{"formula": "hexagonal Co(10-10)/NaLuS2(10-14) interface", "xc": "ML-r2SCAN+rVV10 with HSE06 band edges", "remark": "this method failed a lab check", "n-type Schottky barrier [eV]": 0.92}
{"formula": "CaScAlSiO6", "sg": "P21/c", "case": "neutral vacant oxygen site, O-rich", "xc": "ML-r²SCAN", "energy of formation [eV]": 6.23}
{"formula": "a-Dy0.9Si0.1O1.55 on top of 1L MoS2", "xc": "ML-r2SCAN with hybrid band edges", "remark": "a learned potential made the glass; this method failed a lab check; 4f levels left out", "conduction band discontinuity ΔEc (positive if higher in the insulator) [eV]": 3.41}
{"formula": "Cd7ZnTe8", "sg": "F-43m", "case": "molybdenum at the tellurium position", "xc": "ML-r2SCAN+rVV10 with HSE06 band edges", "remark": "further charges may be stable", "(0/-1) acceptor level above the valence band [eV]": 0.93}